Machine-learning estimates, not calculations

Si, B–S defect pair (B_Si–S_Si) by ML-HSE06 (remark: shallow levels aren't counted) → trap level Et − Ev (+1/0) 0.84 eV
BN in F-43m, Ga on B's site next to interstitial B by ML-estimated HSE06 → complex binding energy (positive means attraction) for Ga_B[0] + B_i[−1] → (Ga_B–B_i)[−1] 1.57 eV
β-SiC, Cl–Zn defect pair (Cl_C–Zn_Si) by ML-predicted HSE06 (remark: shallow levels aren't counted) → trap level Et − Ev (+1/0) 1.98 eV
monoclinic HfO2, Nb–Nb defect pair (Nb_Hf–Nb_Hf) by ML-HSE06 → complex binding energy (positive means attraction) for Nb_Hf[0] + Nb_Hf[+1] → (Nb_Hf–Nb_Hf)[+1] 0.11 eV